Predictions of a model fitted to DFT (not first-principles results).

Task: estimate the ML-r²SCAN+rVV10 result for Al0.86La0.08Y0.06OxNy glass (N/(N+O) = 0.44) (remark: a learned potential made the glass).
Answer: formation energy -2.42 eV atom⁻¹

Task: estimate the ML-r²SCAN+rVV10 result for SiO2-MgO-Al2O3-B2O3 glass (29.5 mol% MgO, 6 mol% Al2O3 and 3.3 mol% B2O3, balance SiO2) (remark: a learned potential made the glass).
Answer: formation energy -2.97 eV atom⁻¹

Task: estimate the ML-r2SCAN meta-GGA result for amorphous Fe59Ni23Ta18 (remark: a learned potential made the glass).
Answer: formation energy 0.07 eV atom⁻¹

Task: estimate the ML-r²SCAN+rVV10 result for amorphous In73Mg27 oxide (remark: a learned potential made the glass).
Answer: formation energy -2.02 eV atom⁻¹

Task: estimate the ML-r²SCAN+rVV10 result for Ge20Se37Si43 glass (remark: a learned potential made the glass).
Answer: formation energy -0.10 eV atom⁻¹

Task: estimate the ML-r²SCAN+rVV10 result for Si0.67C0.33 glass (2.475 g/cm3) (remark: a learned potential made the glass).
Answer: formation energy 0.29 eV atom⁻¹

Task: estimate the ML-r²SCAN+rVV10 result for amorphous Se90P10 oxynitride with 37% N (remark: a learned potential made the glass).
Answer: formation energy -0.77 eV atom⁻¹

Task: estimate the ML-r²SCAN+rVV10 result for Al2O3-SiO2-ZrO2 glass (40.8 mol% Al2O3 and 11.3 mol% ZrO2, balance SiO2) (remark: a learned potential made the glass).
Answer: formation energy -3.14 eV atom⁻¹

Task: estimate the ML-r2SCAN meta-GGA result for Ca53Mg17N14Ti16 glass (remark: a learned potential made the glass).
Answer: formation energy -0.23 eV atom⁻¹

Task: estimate the ML-r²SCAN+rVV10 result for amorphous N58Si18Nb14H10 at 1.827 g/cm³ (remark: a learned potential made the glass).
Answer: formation energy -0.99 eV atom⁻¹

Task: estimate the ML-r²SCAN+rVV10 result for Ag15Te85 glass (remark: a learned potential made the glass).
Answer: formation energy 0.10 eV atom⁻¹

Q: What does ML-r²SCAN+rVV10 give for Al0.43W0.38Hf0.19OxNy glass (N/(N+O) = 0.44) (remark: a learned potential made the glass)?
A: The formation energy is -2.09 eV atom⁻¹.